Estimates, from a fitted model

For each compound: ML-estimated volume per atom [Å³]; ML-estimated melting temperature [K]; ML-estimated bulk modulus B [GPa]
KNd<sub>2</sub>AgSe<sub>4</sub> 28, 1443, 44.8
Bi4Ti2S11 23, 1102, 39.2
BaTb<sub>2</sub>HoO<sub>5</sub> 15.3, 2474, 132
Ge<sub>4</sub>Rh 17.3, 983, 115
Mg<sub>3</sub>Si<sub>2</sub>Ag<sub>4</sub>S<sub>9</sub> 21, 1230, 58
TbS<sub>3</sub> 21, 1419, 57
H<sub>3</sub>C<sub>5</sub>SBr<sub>3</sub>N<sub>4</sub> 15.8, 381, 10.2
V<sub>2</sub>W<sub>2</sub>O<sub>9</sub> 11.5, 1800, 137
GeH<sub>17</sub>S<sub>3</sub>N<sub>5</sub> 10.4, 489, 13.9
Cs<sub>2</sub>As<sub>0.01</sub>Sb<sub>0.99</sub> 47, 869, 14.4
NiW4H22C14N2O4 10.3, 586, 18.1
monoclinic YC<sub>3</sub>AsH<sub>9</sub>Cl<sub>3</sub>O (Cc, #9) 13.8, 442, 11.7
Na<sub>2</sub>H<sub>2</sub>SO<sub>5</sub> 11.4, 733, 31.8
K<sub>0.96</sub>Rb<sub>0.04</sub>MgH<sub>3</sub> 13.2, 920, 36.2
CoMoH<sub>2</sub>MnO<sub>7</sub> 11.2, 1004, 62
LaAlP 23, 1846, 77